Values estimated by a neural network for materials that may not exist (not calculations):

ML-r2SCAN+rVV10 shifted to the HSE06 gap run on PdZn₈H₁₂S₄ in P1̄, #2 finished: index of refraction n for 589 nm light = 2.28
ML-r2SCAN+rVV10 run on Ce₂SbPS₆ in P3c1, #158, neutral sulfur vacancy defect finished: net magnetic moment of the vacancy supercell relative to the pristine supercell = 0.008 μB
ML-r2SCAN+rVV10 run on Ag₂HgGeTe₄ in P2₁, #4 finished: θD = 151 K
ML-r2SCAN run on Nb₆InSn intermetallic in Amm2, #38 finished: DOS at EF = 0.601 per eV per atom
ML-r2SCAN+U+rVV10 run on cobalt(II) bromide in R3̄m, #166 finished: splitting between the lowest CB and the next like-spin CB = 0.37 eV
ML-r2SCAN run on Sc₁₆TiV₃Zn₂₀ intermetallic in P1, #1 finished: 550 nm reflectance = 50.9 %
ML-r2SCAN run on ordered In₀.₇₅Al₀.₂₅P in Immm, #71 finished: estimated hydrostatic deformation potential of the gap (dE_g/dlnV) = -5.30 eV
ML-r2SCAN run on ZnRe₂O₅ (zinc rhenium oxide) in Pmn2₁, #31 finished: largest local moment = 0.90 μB
ML-r2SCAN run on Hf₂TiSb₄Rh₄ in C2, #5 finished: E_bind of the hole polaron = 8.4 meV
ML-r2SCAN run on AgHf₄Ge₃ (silver hafnium germanide) in R3̄m, #166 finished: universal elastic anisotropy index = 2.9
ML-r2SCAN run on La₂Y₂Co intermetallic in C2/m, #12 finished: imaginary part of the interband dielectric function at 1.25 eV = 28.4
ML-r2SCAN+U shifted to the HSE06 gap run on Rb₂FeInO₄ (rubidium iron indium oxide) in P3̄m1, #164 finished: photovoltaic efficiency limit of a 0.5 μm film from direct optical transitions = 0.6 %